Machine-learning estimates, not calculations

Task: estimate the ML-r2SCAN+rVV10 result for Bi12SiO20(110) [I23] on top of Bi4Ge3O12(110) [I-43d].
Answer: work of separation 1.3 J/m²

Q: What does ML-r2SCAN+rVV10 give for Co(100) [Fm-3m] on top of V2C(010) [Pbcn]?
A: The work of separation is 4.5 J/m².

Task: estimate the ML-r2SCAN+rVV10 result for ThOS(001) [P4/nmm] on top of CuScO2(11-20) [P6_3/mmc].
Answer: work of separation 0.7 J/m²

Q: What does ML-r2SCAN+rVV10 give for MoB2(10-14) [R-3m] on top of Ag2SeO4(001) [Fddd] (remark: this method failed a lab check: work of separation)?
A: The work of separation is 2 J/m².

Task: estimate the ML-r2SCAN+rVV10 result for Os(0001) [P6_3/mmc] on top of AuSn4(010) [Ccce].
Answer: work of separation 2.7 J/m²

Task: estimate the ML-r2SCAN+rVV10 result for HoTl(100) [Pm-3m] on top of RbAlF4(111) [P4/mbm] (remark: this method failed a lab check: work of separation).
Answer: work of separation 1 J/m²

Task: estimate the ML-r2SCAN+rVV10 result for Rh2S3(100) [Pbcn] on top of CdSnAs2(100) [I-42d].
Answer: work of separation 0.9 J/m²

Q: What does ML-r2SCAN+rVV10 give for R3c BiAlO3(11-20) on Pm-3m LaAlO3(110)?
A: The work of separation is 3.7 J/m².

Task: estimate the ML-r2SCAN+rVV10 result for I-42d MgSiAs2(110) on C2/c SrGa4O7(110).
Answer: work of separation 1.5 J/m²

Task: estimate the ML-r2SCAN+rVV10 result for Au(100) [Fm-3m] on top of Ag2BaGeS4(001) [I-42m] (remark: this method failed a lab check: work of separation).
Answer: work of separation 1.1 J/m²

Task: estimate the ML-r2SCAN+rVV10 result for ScGe(001) [Cmcm] on top of Nd2O3(0001) [P-3m1] (remark: this method failed a lab check: work of separation).
Answer: work of separation 1.3 J/m²

Q: What does ML-r2SCAN+rVV10 give for MgSe2(110) [Pa-3] on top of C(110) [Fd-3m]?
A: The work of separation is 1.9 J/m².

Q: What does ML-r2SCAN+rVV10 give for RuSb2(110) [Pnnm] on top of MgSb2O6(001) [P4_2/mnm]?
A: The work of separation is 1.7 J/m².

Task: estimate the ML-r2SCAN+rVV10 result for Ta4N5(100) [I4/m] on top of HfO2(111) [Fm-3m] (remark: this method failed a lab check: work of separation).
Answer: work of separation 1.5 J/m²

Q: What does ML-r2SCAN+rVV10 give for HoMg(110) [Pm-3m] on top of Ta3AlC2(0001) [P6_3/mmc]?
A: The work of separation is 3.3 J/m².

Task: estimate the ML-r2SCAN+rVV10 result for I41/amd ZrSiO4(110) on F-43m CdSe(100).
Answer: work of separation 0.4 J/m²